Neural-network predictions for possibly hypothetical materials (not calculations).

Q: What does ML-r2SCAN give for MgGa$_2$SnN$_4$(010) surface in Pc?
A: The surface energy is 1.73 J/m².